| Formula | Functional | Remark | Unrelaxed work of separation [J/m²] |
|---|---|---|---|
| largely disordered Be3Ti on a-ZrO2 | ML-r2SCAN | a learned potential made the glass | 4.04 |
| WSi3 on amorphous ZrO2 with 4.5 O/nm² between them | ML-r2SCAN | a learned potential made the glass | 2.98 |
| AlSi on a-ZrO2 | ML-r2SCAN | a learned potential made the glass | 2.43 |
| HfV on amorphous ZrO2 | ML-r2SCAN | a learned potential made the glass | 4.37 |
| AlTa on a-HfSiO4 | ML-r2SCAN | a learned potential made the glass | 1.26 |
| TaTi on a-SiO2 | ML-r2SCAN | a learned potential made the glass | 3.15 |
| AgTi on a-Al2O3 | ML-r2SCAN | a learned potential made the glass | 1.37 |
| Nb3Ni on amorphous Al2O3 | ML-r2SCAN | a learned potential made the glass | 2.57 |
| Fe3Y on amorphous ZrO2 | ML-r2SCAN | a learned potential made the glass | 3.43 |
| TaRh on a-HfO2 | ML-r2SCAN | a learned potential made the glass | 2.94 |
| WY on a-HfSiO4 | ML-r2SCAN | a learned potential made the glass | 2.64 |
| crystalline Mo3AlC4 on a-Al2O3 | ML-r2SCAN | a learned potential made the glass | 1.52 |